Surrogate-model predictions (not simulated directly)

With ML-r²SCAN+rVV10, we obtain for the (11-2) surface of LaWO4F in C2/m an ionization potential of 7.98 eV.

Calculations on a (11-20) slab of In₃O₃(PO₄) in R3m, rhombohedral with ML-r2SCAN yield an ionization potential of 6.66 eV.

With ML-r2SCAN, we obtain for the RuZn₂H₆ (110) surface in Fm-3m, cubic an ionization potential of 5.86 eV.

Calculations on the Ni₅(TeO₃)₄Br₂ (110) surface in C2/c, monoclinic with ML-r²SCAN+U+rVV10 yield an ionization potential of 6.46 eV.

With ML-r2SCAN, we obtain for the Cu₂ScAlCr₈S₁₆ (001) surface in P-4m2, tetragonal an ionization potential of 5.44 eV.

Calculations on the (010) surface of SrB2Se6 in Cmc21 with ML-r²SCAN+rVV10 yield an ionization potential of 5.53 eV.

With ML-r2SCAN, we obtain for the Y₂MoO₇ (001) surface in Immm, orthorhombic an ionization potential of 7.40 eV.

With ML-r2SCAN, we obtain for the YNbLaO₄ (010) surface in Pnma, orthorhombic an ionization potential of 2.46 eV.